Estimates for ideal, clean interfaces

Formula & Method & Remark & Result \\
\hline
Pt(001) bonded to fluorite-structured NiSi$_{2}$(110) & surrogate r2SCAN+rVV10 & this method has passed no lab check, and failed one on pairs that react & ideal work of separation (W$_{sep}$) 4.43 J/m^2 \\
monoclinic Ni$_{3}$Sn$_{4}$(001) deposited on rhombohedral KSmS$_{2}$(10-14) & surrogate r2SCAN+rVV10 & this method failed a lab check: work of separation & separation work 0.75 J/m^2 \\
Pnma SrNbO3(100) on R-3m Bi(01-12) & surrogate r2SCAN+rVV10 & - & separation work 1.31 J/m^2 \\
Pnma PdSi(101) on P-3m1 PtSe2(0001) & surrogate r2SCAN+rVV10 & - & separation work 0.89 J/m^2 \\
cubic V$_{3}$Si(110) deposited on cubic TiW(110) [bcc (110)] & surrogate r2SCAN+rVV10 & - & separation work 5.16 J/m^2 \\
tetragonal Mo$_{5}$Si$_{3}$(110) deposited on rock-salt LiI(110) & surrogate r2SCAN+rVV10 & this method failed a lab check: work of separation & separation work 0.8 J/m^2 \\
monoclinic Hf$_{2}$Te(100) deposited on orthorhombic Fe$_{3}$Al$_{2}$Si$_{4}$(010) & surrogate r2SCAN+rVV10 & - & separation work 2.55 J/m^2 \\
tetragonal TaO$_{2}$(100) deposited on SiO$_{2}$(001) [I-42d] & surrogate r2SCAN+rVV10 & this method failed a lab check: work of separation & separation work 2.23 J/m^2 \\
tetragonal ZrO$_{2}$(001) deposited on orthorhombic GeS(100) & surrogate r2SCAN+rVV10 & - & separation work 0.34 J/m^2 \\
cubic NaCl(100) deposited on orthorhombic Bi$_{2}$S$_{3}$(100) & surrogate r2SCAN+rVV10 & - & separation work 0.23 J/m^2 \\
α-Pt$_{2}$Si(112) deposited on perovskite YScO$_{3}$(100) & surrogate r2SCAN+rVV10 & this method failed a lab check: work of separation & separation work 1.63 J/m^2 \\
Pm-3n V3Sb(100) on F-43m BeS(100) & surrogate r2SCAN+rVV10 & this method failed a lab check: work of separation & separation work 2.47 J/m^2 \\
Al(111) bonded to fluorite-structured CdF$_{2}$(110) & surrogate r2SCAN+rVV10 & this method failed a lab check: a work of adhesion's change between two substrates & ideal work of separation (W$_{sep}$) 1.43 J/m^2 \\
TaN(11-20) [P-62m] deposited on β-BeO$_{2}$H$_{2}$(011) & surrogate r2SCAN+rVV10 & this method failed a lab check: work of separation & separation work 0.47 J/m^2 \\
cubic YSe(100) deposited on tetragonal Sr$_{2}$TiO$_{4}$(001) & surrogate r2SCAN+rVV10 & this method failed a lab check: work of separation & separation work 1.45 J/m^2 \\
cubic ZrRh$_{3}$(100) deposited on β′-NbRu(111) & surrogate r2SCAN+rVV10 & - & separation work 4.98 J/m^2 \\
I41md NbAs(001) on P63/mmc Hf3Al3C5(0001) & surrogate r2SCAN+rVV10 & - & separation work 3.42 J/m^2 \\
P63/mmc WSe2(0001) on R-3m KNdS2(10-14) & surrogate r2SCAN+rVV10 & - & separation work 0.3 J/m^2 \\
Pm-3m TaIr3(100) on P4/nmm LaCuOSe(101) & surrogate r2SCAN+rVV10 & this method failed a lab check: work of separation & separation work 2.48 J/m^2 \\
Cu$_{3}$Au(111) bonded to Mo-ended rhombohedral MoB2-structured MoB$_{2}$(0001) & surrogate r2SCAN+rVV10 & this method has passed no lab check, and failed one on pairs that react & ideal work of separation (W$_{sep}$) 3.82 J/m^2 \\
A15 Nb$_{3}$Au(110) deposited on M-LiTa$_{3}$O$_{8}$(110) & surrogate r2SCAN+rVV10 & this method failed a lab check: work of separation & separation work 2.41 J/m^2 \\
tetragonal MoO$_{2}$(101) deposited on hexagonal NbN(10-10) & surrogate r2SCAN+rVV10 & - & separation work 2.19 J/m^2 \\
fcc Ag(110) deposited on tetragonal Nb$_{3}$Si(100) & surrogate r2SCAN+rVV10 & - & separation work 2.52 J/m^2 \\
Pm-3m CuAu3(110) on Fm-3m K2PtCl6(110) & surrogate r2SCAN+rVV10 & this method failed a lab check: work of separation & separation work 0.61 J/m^2 \\